Estimates, from a fitted model

# ML-estimated formation enthalpy [eV per atom]; ML-estimated volume per atom [Å³]
Y2Pa3Br9O6 is -2.79 24
Th0.9Zr0.1O2 [Fm-3m] is -4.14 14.6
Th7Pd3 is -0.52 28
Np2S5 is -1.55 21
CaO4U is -3.44 13.3
PuCr3 is 0.01 15.3
Th2As2S [#139] is -1.76 25
U2GeLi4O10 is -2.78 11.8
KNp2Te6 is -1.01 33
Mg2Sm0.05Th0.95 is -0.08 26
UIrO5 is -2.25 13.6
RaLi2Cl4 is -2.47 24
UCu4Te2Pb3O16 is -1.42 13.6
ThGa3 is -0.54 21
Na4UCo3Se3O17 is -1.65 13.6
Th3Cd4 is -0.23 27
NpGaO4 is -2.87 12.2
ThCd2 is -0.23 25
K2PuI6 is -1.47 44
AmF3 is -4.10 13.2
Hf2ThO6 is -3.97 12.9
uranium monosilicide is -0.44 20
PoS2 is -0.05 26
HgTh2S2As2 is -1.45 24